Estimates, from a fitted model

For each compound: ML-estimated forbidden gap [electron-volts]; ML-estimated Debye temperature [kelvin]; ML-estimated formation enthalpy [eV per atom]
Hg0.39Zn0.61Te 0.89 179 -0.40
Nb2ScNO5 2.52 538 -2.86
HfO12 2.88 241 -0.56
LiSi1.8Ge0.2N3 5.78 911 -1.25
K4Ge3TeAs4S12 2.12 206 -0.65
RbSm2Ag3S5 2.20 232 -1.36
Cu2Rb5I3Cl6 2.08 138 -1.56
K3Ir0.9Si0.1N6O12 (Fm-3m) 2.22 243 -0.71
CuGaSO 2.22 336 -1.14
BaNaP2Se8 2.35 174 -0.72
Be0.9Co0.1O 4.72 990 -2.85
Dy2TiZn0.97Mg0.03O6 3.60 447 -3.33
Cs0.3K0.7ScSe2O6 5.14 297 -1.98
K2O10Ti3Y2 3.37 545 -3.32
Bi2La8S15 1.66 272 -2.01
Sn2In6Sr3Se14 1.85 190 -1.00
SnOSe 1.49 249 -1.07
CoPSe3 1.41 197 -0.31
Na0.01K0.99ScS2O6 5.55 350 -2.22
CuIn0.8Ga0.2S2 1.60 285 -0.64
Na0.9K0.1SnAs 0.71 227 -0.38
W4Ag2O11 1.79 342 -1.77
LuHoSe3 1.80 217 -2.06
Mg2Ge0.25Si0.75 0.76 546 -0.27